Machine-learning estimates for possibly hypothetical materials:

ML-r²SCAN+rVV10 with HSE06 band edges gives 4H SiC(10-10) on R-3m Bi2Te2Se(0001) a valence-band offset (SiC minus Bi$_2$Te$_2$Se) of -0.76 eV.